1. Fe2CsSe3 (space group No. 63): ML-r2SCAN+rVV10 shifted to the HSE06 gap long-wavelength refractive index 2.56
2. Ba5Si2As6 (space group No. 55): ML-r2SCAN+rVV10 shifted to the HSE06 gap long-wavelength refractive index 3.12
3. K4TaNb3O24 (space group P21/m): ML-r2SCAN+rVV10 shifted to the HSE06 gap long-wavelength refractive index 1.77
4. LT-zirconium(IV) molybdate: ML-r2SCAN shifted to the HSE06 gap long-wavelength refractive index 1.93
5. PuMnBaO6 (space group No. 163): ML-r2SCAN shifted to the HSE06 gap long-wavelength refractive index 2.16
6. Ti3ThO8 (space group No. 2): ML-r2SCAN shifted to the HSE06 gap long-wavelength refractive index 2.26
7. ScCaRbBr6 (space group No. 149): ML-r2SCAN+rVV10 shifted to the HSE06 gap long-wavelength refractive index 1.73
8. C5H4BrNO (space group Pna21): ML-r2SCAN+rVV10 shifted to the HSE06 gap long-wavelength refractive index 1.80
9. Fe11Ca5O24 (space group P1): ML-r2SCAN+U shifted to the HSE06 gap long-wavelength refractive index 2.40
10. ZnBaCsSbTe4 (space group No. 46): ML-r2SCAN+rVV10 shifted to the HSE06 gap long-wavelength refractive index 2.95
11. Ag6V10Hf3Li4Ge2O40 (space group No. 2): ML-r2SCAN shifted to the HSE06 gap long-wavelength refractive index 2.06
12. V2In2O7 (space group No. 62): ML-r2SCAN+U shifted to the HSE06 gap long-wavelength refractive index 2.37
13. FTlS5 (space group No. 8): ML-r2SCAN+rVV10 shifted to the HSE06 gap long-wavelength refractive index 2.35
14. VMnLiO4 (space group No. 62): ML-r2SCAN+U shifted to the HSE06 gap long-wavelength refractive index 2.10
15. VZr3Ba4Se16 (space group No. 173): ML-r2SCAN shifted to the HSE06 gap long-wavelength refractive index 2.85
16. Sr2GeS4 (space group No. 40): ML-r2SCAN+rVV10 shifted to the HSE06 gap long-wavelength refractive index 2.18
17. V4BaRb2O12 (space group No. 125): ML-r2SCAN shifted to the HSE06 gap long-wavelength refractive index 1.84
18. Ba8AgBi5 (space group I-4): ML-r2SCAN+rVV10 shifted to the HSE06 gap long-wavelength refractive index 3.43
19. Cr2NaF6 (space group No. 7): ML-r2SCAN+U shifted to the HSE06 gap long-wavelength refractive index 1.576
20. PaKP2 (space group No. 166): ML-r2SCAN shifted to the HSE06 gap long-wavelength refractive index 2.96
21. AuCaSrO3 (space group No. 63): ML-r2SCAN shifted to the HSE06 gap long-wavelength refractive index 2.26
22. AlInAg2Te4 (space group No. 82): ML-r2SCAN+rVV10 shifted to the HSE06 gap long-wavelength refractive index 2.86
23. BiCuCsRb (space group No. 38): ML-r2SCAN+rVV10 shifted to the HSE06 gap long-wavelength refractive index 2.75
24. PtSi15O32 (space group C2): ML-r2SCAN shifted to the HSE06 gap long-wavelength refractive index 1.591